ML estimates (not simulated directly)

crystal	symmetry	case	method	E_form [eV]
Ca2IrS (calcium iridium sulfide)	#166	neutral vacancy on the calcium sublattice, Ca-rich growth conditions	ML-r²SCAN+rVV10	3.4